Estimated by a model fitted to DFT

estimated r²SCAN+rVV10 gives a Mn2Au(001)/YSe(100) stack a work of separation of 1.58 J/m².
estimated r²SCAN+rVV10 predicts that a hexagonal MoTe2(0001)/BeP2(11-1) stack has a work of separation of 0.35 J/m².